Surrogate-model predictions

Crystal	Theory	Remark	Ideal work of separation (W_sep) [J/m^2]
TaB2(10-12) grown on SiC(110) [F-43m]	ML-predicted r²SCAN+rVV10	this method failed a lab check: work of separation	3.5
Xe(111) grown on DyCl3(021)	ML-predicted r²SCAN+rVV10	-	0.04